Every entry in this file is a machine-learned estimate of what the listed functional would return, not a calculated or measured result. Some random noise has been added.

With exchange and correlation described by ML-HSE, the total binding energy (neutral cluster relative to all its separate neutral parts, positive if bound) for the vacancy-dopant cluster Sb3BiV in diamond cubic Si (Fd-3m) is 6.3 eV.
Checked the ML-r²SCAN segregation energy (best interface site versus semiconductor bulk, negative values favour pile-up) for the Cr/Si(100) heterointerface hosting B at a site normally held by Si (remark: an idealized interface) and got about -0.7 eV.
The short answer is that the ML-r²SCAN interface segregation energy (lowest-energy interface site minus semiconductor bulk site) for Na at an interstitial site at the interface between Au and Ge(110) (remark: an idealized interface) is -0.83 eV.
The predicted relaxed work of separation for the TiAl(101)/BeAl2O4(101) junction incorporating Zr at 7.1 atoms per nm² (remark: this method failed a lab check: a work of adhesion's change between two substrates), using ML-r²SCAN+rVV10, is 2.1 J m-2.
Q: What is the ML-HSE binding energy (positive if they attract) (between neutral defects) for Te on As's site next to Te on As's site in cubic BAs (F-43m)? A: about 0.35 eV.
Note that the ML-r²SCAN segregation energy per atom (most stable interface position minus a position inside the semiconductor) for one Na atom in an interstitial position at the interface between a-HfO1.22N0.52 and SiGe(100) (remark: an idealized interface; a learned potential made the glass) is about -3.20 eV.
Within ML-r²SCAN, the segregation energy (final minus initial energy as the dopant leaves the semiconductor interior for the best interface site) for an extra B atom between lattice sites at the interface of Si(110) with an overlayer of BaGe6 (remark: an idealized interface) comes to -1.9 eV.
The ML-r²SCAN result for the dopant segregation energy of substitutional Si at the junction of Nb5Si3 (relaxed from COD 1528784) and Ge(100) (remark: an idealized interface) is 0.1 eV.
With the ML-HSE functional, the E_bind (energy cost of separating the pair) for neutral pair from neutral constituents for a vacancy–Ta defect pair (V_O–Ta_In) in cubic indium sesquioxide works out to -1.2 eV.
Within the ML-r²SCAN approximation, the minimum segregation energy (interface minus semiconductor interior, at the most favourable site) for the Zn-on-Ge substitution sitting between the Mg film and the Ge(100) surface (remark: an idealized interface) takes the value -0.6 eV.
